Crystal, Space group, Theory, mh* [mₑ]
Ni₂O₄F, #9, ML-r²SCAN+U, 5
C₁₅H₉ClN₂O₃S, #2, ML-r²SCAN+rVV10, 8
BeZnAsN3, I-4, ML-r²SCAN+rVV10, 1.0
IrTe₆Cl₃, #167, ML-r²SCAN+rVV10, 0.9